Compound & Space group & Case & Theory & Result \\
\hline
triclinic Tl2Zn4P3W3O21 & P-1, triclinic & - & ML-r2SCAN+U & effective mass of holes 13 m₀ \\
TaWReBe & F-43m & (110) surface & ML-r²SCAN & work function φ 4.7 eV \\
cubic Ta & Im-3m, cubic & dilute Al impurity & ML-r²SCAN & solution enthalpy referenced to the pure solute element -0.4 eV \\
BaMn3Zn4TeO14 & P-1 & - & ML-HSE06 & estimated electronic band gap 2.4 eV \\